Approximate values from a learned model for known or invented materials

- I41md NbP(001) on Fm-3m BaTe(100): ML-r²SCAN+rVV10 with HSE06 band edges (remark: this method failed a lab check) E$_c$ − E$_F$ at the interface 0.18 eV
- cubic CaTe(100) covered by fcc Cu(110): ML-r²SCAN+rVV10 with HSE06 band edges (remark: this method failed a lab check) E$_c$ − E$_F$ at the interface 0.58 eV
- cubic Lu$_2$Ti$_2$O$_7$(100) covered by cubic PdCu$_3$(100): ML-r²SCAN+rVV10 with HSE06 band edges (remark: this method failed a lab check) E$_c$ − E$_F$ at the interface 1.26 eV
- tetragonal MgAs$_4$(100) covered by orthorhombic Ni$_2$Si(001): ML-r²SCAN+rVV10 with HSE06 band edges (remark: this method failed a lab check) E$_c$ − E$_F$ at the interface 0.92 eV
- cubic PbSe(110) covered by β-DyH$_2$(111): ML-r²SCAN+rVV10 with HSE06 band edges (remark: this method failed a lab check; 4f levels left out) E$_c$ − E$_F$ at the interface -0.56 eV
- orthorhombic InGaN$_2$(100) [wurtzite (11-20)] covered by tetragonal FeNi(100): ML-r²SCAN+rVV10 with HSE06 band edges (remark: this method failed a lab check) E$_c$ − E$_F$ at the interface 0.00 eV
- orthorhombic Sr$_2$Ta$_2$O$_7$(010) covered by tetragonal TiAl$_3$(101): ML-r²SCAN+rVV10 with HSE06 band edges (remark: this method failed a lab check) E$_c$ − E$_F$ at the interface -0.04 eV
- orthorhombic MgGeN$_2$(100) covered by body-centered cubic W(100): ML-r²SCAN+rVV10 with HSE06 band edges (remark: this method failed a lab check) E$_c$ − E$_F$ at the interface 1.52 eV
- Pnma Ir2Si(100) on P-3m1 CaO2H2(0001): ML-r²SCAN+rVV10 with HSE06 band edges (remark: this method failed a lab check) E$_c$ − E$_F$ at the interface 2.51 eV
- Fm-3m VH2(111) on P3121 GaPO4(0001): ML-r²SCAN+rVV10 with HSE06 band edges (remark: this method failed a lab check) E$_c$ − E$_F$ at the interface 2.42 eV
- P6/mmm LaGa2(0001) on Imma NiFe2O4(100) [spinel (110)]: ML-r²SCAN+rVV10 with HSE06 band edges (remark: this method failed a lab check) E$_c$ − E$_F$ at the interface 0.96 eV
- Fm-3m Al(100) on Fd-3m ZnGa2O4(100): ML-r²SCAN+rVV10 with HSE06 band edges (remark: this method failed a lab check) E$_c$ − E$_F$ at the interface 0.24 eV
- cubic AlAs(100) covered by fcc Cu(111): ML-r²SCAN+rVV10 with HSE06 band edges (remark: this method failed a lab check) E$_c$ − E$_F$ at the interface 1.12 eV
- trirutile MgSb$_2$O$_6$(101) covered by inverse perovskite Ti$_3$AlN(111), fit 3: ML-r²SCAN+rVV10 with HSE06 band edges (remark: this method failed a lab check) E$_c$ − E$_F$ at the interface -0.14 eV
- rhombohedral B$_6$P(01-12) covered by tetragonal FePt(100): ML-r²SCAN+rVV10 with HSE06 band edges (remark: this method failed a lab check) E$_c$ − E$_F$ at the interface 1.51 eV
- SiC(110) (F-43m) covered by L12-ordered CuAu$_3$(100): ML-r²SCAN+rVV10 with HSE06 band edges (remark: this method failed a lab check) E$_c$ − E$_F$ at the interface 0.74 eV
- MgZnTe$_2$(001) (P-4m2) [zincblende (100)] covered by orthorhombic Ag$_3$Sn(001): ML-r²SCAN+rVV10 with HSE06 band edges (remark: this method failed a lab check) E$_c$ − E$_F$ at the interface 1.37 eV
- rhombohedral AlF$_3$(10-11) covered by fcc Cu(100): ML-r²SCAN+rVV10 with HSE06 band edges (remark: this method failed a lab check) E$_c$ − E$_F$ at the interface 2.54 eV
- stannite-type Cu$_2$CdSnTe$_4$(101) covered by orthorhombic TiGe$_2$(010): ML-r²SCAN+rVV10 with HSE06 band edges (remark: this method failed a lab check) E$_c$ − E$_F$ at the interface 0.19 eV
- trigonal Sm$_2$O$_2$S(01-11) covered by hexagonal Co(0001): ML-r²SCAN+rVV10 with HSE06 band edges (remark: this method failed a lab check; 4f levels left out) E$_c$ − E$_F$ at the interface 1.31 eV
- orthorhombic MoO$_3$(100) covered by cubic NiAl(111): ML-r²SCAN+rVV10 with HSE06 band edges (remark: this method failed a lab check) E$_c$ − E$_F$ at the interface 0.19 eV
- high-temperature BaSiO$_3$(001) covered by tetragonal TaAs(001): ML-r²SCAN+rVV10 with HSE06 band edges (remark: this method failed a lab check) E$_c$ − E$_F$ at the interface 0.93 eV
- P4/mmm FePt(100) on Fm-3m CaO(100): ML-r²SCAN+rVV10 with HSE06 band edges (remark: this method failed a lab check) E$_c$ − E$_F$ at the interface 2.04 eV
- rhombohedral CuGaO$_2$(01-12) covered by orthorhombic NiSi(111): ML-r²SCAN+rVV10 with HSE06 band edges (remark: this method failed a lab check) E$_c$ − E$_F$ at the interface 0.92 eV
- P63/mmc Ti2AlN(0001) on C2/c Y2SiO5(10-1): ML-r²SCAN+rVV10 with HSE06 band edges (remark: this method failed a lab check) E$_c$ − E$_F$ at the interface 1.49 eV
- cubic SrZrO$_3$(100) covered by face-centered cubic Al(111), fit 4: ML-r²SCAN+rVV10 with HSE06 band edges (remark: this method failed a lab check) E$_c$ − E$_F$ at the interface 1.09 eV
- cubic Si(111) covered by cubic ZrRh$_3$(110): ML-r²SCAN+rVV10 with HSE06 band edges (remark: this method failed a lab check) E$_c$ − E$_F$ at the interface 0.57 eV
- rhombohedral GeTe(11-20) covered by hexagonal TaS$_2$(0001): ML-r²SCAN+rVV10 with HSE06 band edges (remark: this method failed a lab check) E$_c$ − E$_F$ at the interface 0.81 eV
- palmierite-type Ba$_3$P$_2$O$_8$(0001) covered by TiSi$_2$(001) (Fddd): ML-r²SCAN+rVV10 with HSE06 band edges (remark: this method failed a lab check) E$_c$ − E$_F$ at the interface 2.59 eV
- P63/mmc Ti2AlC(0001) on P42/mnm TiO2(100), fit 2: ML-r²SCAN+rVV10 with HSE06 band edges (remark: this method failed a lab check) E$_c$ − E$_F$ at the interface 0.45 eV
- α-Li$_3$N(10-10) covered by tetragonal TiGa$_3$(112): ML-r²SCAN+rVV10 with HSE06 band edges (remark: this method failed a lab check) E$_c$ − E$_F$ at the interface 0.30 eV
- I4/mcm Zr2Si(211) on I-42d MgGeAs2(110): ML-r²SCAN+rVV10 with HSE06 band edges (remark: this method failed a lab check) E$_c$ − E$_F$ at the interface 0.60 eV